Calculated results with some random noise added

{"compound": "monoclinic ZrO2", "system": "Si_Zr substitution beside a Sc_Zr substitution", "method": "approximate HSE06", "energy lowering upon pairing, Sc_Zr(-1) + Si_Zr(+1) → Sc_Zr–Si_Zr(0) [eV]": 0.68}